Output of a DFT surrogate for real and hypothetical materials (not simulated directly):

Calculations on the cubic F6 Fr3 Zn1(211) surface (Fm-3m) with ML-r²SCAN yield a surface energy of 0.21 J/m2.
Calculations on B11H17N3O3 (Pc) with ML-r2SCAN+rVV10 yield a hole mass of 12.7 m_e.
Calculations on amorphous Rh55Fe12P33 (at.%) with ML-r²SCAN (remark: a learned potential made the glass) yield a density of 8.03 g/cm³.
Calculations on amorphous Ni65Al18B10P7 oxide with ML-r2SCAN+rVV10 (remark: a learned potential made the glass) yield a density of 4.32 g/cm³.
With ML-r²SCAN, we obtain for orthorhombic F5 Rh1 Sr1 (P212121) (T = 300 K) an isotopically pure lattice thermal conductivity of 1.16 W/(m K).
With ML-r²SCAN, we obtain for the Si (001)–TaPd3 interface, with interfacial H an interface energy of 0.22 J/m².
With ML-r2SCAN and r2SCAN+rVV10, we obtain for Rb3BiS3 (P213) a static dielectric constant of 7.6.
With ML-r2SCAN+rVV10, we obtain for amorphous Ge0.76Ca0.24O0.557N0.802 (remark: a learned potential made the glass) a density of 4.38 g/cm³.
With ML-r²SCAN, we obtain for the monoclinic Ca1 Hf4 N6(203) surface (C2/m) an ionization energy of 4.16 eV.
With ML-r²SCAN, we obtain for amorphous (Al2O3)0.709(ZrO2)0.188(SiO2)0.103 (remark: a learned potential made the glass) a static dielectric constant of 9.7.
With ML-r²SCAN, we obtain for TaAg (P4/nmm) a phonon-limited resistivity at 300 K of 13.7 μΩ cm.
With ML-r²SCAN, we obtain for amorphous Co65Si19B16 (remark: a learned potential made the glass) a formation energy of -0.10 eV/atom.